Approximate values from a learned model for known or invented materials

ML-r²SCAN and r²SCAN+rVV10 run on monoclinic K2Hg3Pb2S8 in C2 finished: electronic permittivity = 5.94
ML-hybrid DFT (HSE06) run on rhombohedral Hf3Ti7Mn2O22 in R-3m finished: electronic permittivity = 4.98
ML-hybrid DFT (HSE06) run on orthorhombic RaMn3(CO3)4 in P21212 finished: electronic permittivity = 2.86
ML-DFT (r2SCAN) run on cubic FeHfTe in F-43m finished: electronic permittivity by r2SCAN = 18.2
ML-r²SCAN and r²SCAN+rVV10 run on tetragonal RbGe3I4Br3 in P42/mcm finished: electronic permittivity = 7.13
ML-r²SCAN0 run on rhombohedral Sr3Sc4Te3S6 in R3 finished: electronic permittivity = 6.39
ML-r²SCAN and r²SCAN+rVV10 run on tetragonal K2Rb4TaNbSe8 in I-42m finished: electronic permittivity = 4.03
ML-hybrid DFT (HSE06) run on Sc2Se2S in P-3m1 finished: electronic permittivity = 7.42
ML-DFT (r2SCAN) run on tetragonal BaMgCr2O8 in I-4m2 finished: electronic permittivity = 3.50
ML-hybrid DFT (HSE06) run on monoclinic NaSr2IO6 in P21/c finished: electronic permittivity = 3.06
ML-DFT (r2SCAN) run on hexagonal Ca5Sb3O12F in P63/m finished: electronic permittivity = 3.13
ML-DFT (r2SCAN) run on B2Ge2O7 in P21/c finished: electronic permittivity = 3.17